Values estimated by a neural network for known or invented materials:

[ML-r2SCAN meta-GGA] BaCuLaS3 (space group Cmcm), (010) surface, from the bulk band edges: ionization potential (IP) = 2.8 eV
[ML-HSE06 hybrid DFT] BaSr2PdO4 (space group C2), (001) surface, from the bulk band edges: ionization potential (IP) = 3.2 eV
[ML-HSE06 hybrid DFT] RbTe2Y(10-11) slab (space group P6_3/mmc, hexagonal), from the bulk band edges: ionization potential (IP) = 4.2 eV
[ML-HSE06 hybrid DFT] Li2YPuS4 (space group P2/m), (101) surface, from the bulk band edges: ionization potential (IP) = 5.4 eV
[ML-HSE06 hybrid DFT] Cd2CsF7Na2(101) slab (space group I4/mmm, tetragonal), from the bulk band edges: ionization potential (IP) = 7.6 eV
[ML-HSE06 hybrid DFT] Al2BiAs (space group I-42d), (001) surface, from the bulk band edges: ionization potential (IP) = 5.3 eV
[ML-r2SCAN meta-GGA] AlO6Sc3(010) slab (space group Cmc2_1, orthorhombic), from the bulk band edges: ionization potential (IP) = 7.8 eV
[ML-r2SCAN meta-GGA] CCaO3(001) slab (space group P-1, triclinic), from the bulk band edges: ionization potential (IP) = 6.7 eV
[ML-r2SCAN meta-GGA] O3RaSi(101) slab (space group Pnma, orthorhombic), from the bulk band edges: ionization potential (IP) = 5.1 eV
[ML-r²SCAN+rVV10] PtSSe(01-11) slab (space group P3m1, trigonal), from the bulk band edges: ionization potential (IP) = 5.7 eV
[ML-HSE06 hybrid DFT] BeGaHO5Th(001) slab (space group P2_1/c, monoclinic), from the bulk band edges: ionization potential (IP) = 7.1 eV
[ML-r²SCAN+U] Al2Na4O5(30-34) slab (space group P-62m, hexagonal), from the bulk band edges: ionization potential (IP) = 4.5 eV
[ML-r2SCAN meta-GGA] CdH2P2O7 (space group C2/c), (100) surface, from the bulk band edges: ionization potential (IP) = 8.1 eV
[ML-HSE06 hybrid DFT] AlCsSe2(010) slab (space group P2_1/c, monoclinic), from the bulk band edges: ionization potential (IP) = 5.0 eV
[ML-HSE06 hybrid DFT] O3Sc2(0001) slab (space group R-3c, rhombohedral), from the bulk band edges: ionization potential (IP) = 5.6 eV
[ML-HSE06 hybrid DFT] Mn5S4Cl2 (space group Ibam), (010) surface, from the bulk band edges: ionization potential (IP) = 6.5 eV
[ML-HSE06 hybrid DFT] BaSO4 (space group Pnma), (210) surface, from the bulk band edges: ionization potential (IP) = 8.7 eV
[ML-HSE06 hybrid DFT] Ba3O9Si2W(11-20) slab (space group P6_3/mmc, hexagonal), from the bulk band edges: ionization potential (IP) = 4.1 eV
[ML-HSE06 hybrid DFT] Bi3LaO6(010) slab (space group C2, monoclinic), from the bulk band edges: ionization potential (IP) = 5.5 eV
[ML-HSE06 hybrid DFT] GdWF7 (space group P21), (100) surface, from the bulk band edges: ionization potential (IP) = 7.1 eV
[ML-r²SCAN+rVV10] MgCdSe2 (space group P-4m2), (001) surface, from the bulk band edges: ionization potential (IP) = 6.1 eV
[ML-r2SCAN meta-GGA] LiNbO3(010) slab (space group Pnma, orthorhombic), from the bulk band edges: ionization potential (IP) = 6.4 eV
[ML-r²SCAN+U+rVV10] Tl2MnBr4 (space group I4/mmm), (210) surface, from the bulk band edges: ionization potential (IP) = 6.3 eV
[ML-r²SCAN+rVV10] Cl2FGd3H6S6(011) slab (space group P-1, triclinic), from the bulk band edges: ionization potential (IP) = 6.4 eV
[ML-HSE06 hybrid DFT] C8H9NO4S (space group P-1), (010) surface, from the bulk band edges: ionization potential (IP) = 6.3 eV
[ML-r²SCAN+rVV10] PuUTc4Sn4I10 (space group P-1), (110) surface, from the bulk band edges: ionization potential (IP) = 4.7 eV
[ML-r2SCAN meta-GGA] As2CoS4(001) slab (space group Pnma, orthorhombic), from the bulk band edges: ionization potential (IP) = 5.5 eV
[ML-r2SCAN meta-GGA] Ag3Li3Sb2Se8(010) slab (space group Pmn2_1, orthorhombic), from the bulk band edges: ionization potential (IP) = 5.6 eV
[ML-HSE06 hybrid DFT] V(C4O4)(OH)·3H2O(01-1) slab (space group P-1, triclinic), from the bulk band edges: ionization potential (IP) = 6.5 eV
[ML-r2SCAN meta-GGA] GeNa2O5Zr(211) slab (space group P4/nmm, tetragonal), from the bulk band edges: ionization potential (IP) = 6.1 eV
[ML-HSE06 hybrid DFT] Ba3HfSe5(01-1) slab (space group P-1, triclinic), from the bulk band edges: ionization potential (IP) = 4.5 eV
[ML-r2SCAN meta-GGA] Na2O7Ta2(110) slab (space group C2/m, monoclinic), from the bulk band edges: ionization potential (IP) = 7.0 eV